Surrogate-model predictions

With ML-predicted r2SCAN+rVV10, we obtain for WTe$_2$(001)/KAuO$_2$(001) (remark: this method failed a lab check: work of separation) a work of separation per unit area of 0.24 J m⁻².

Calculations on NbRh$_3$(100)/Ca$_2$PI(10$\bar{1}$4) with ML-predicted r2SCAN+rVV10 (remark: this method failed a lab check: work of separation) yield a work of separation per unit area of 1.94 J m⁻².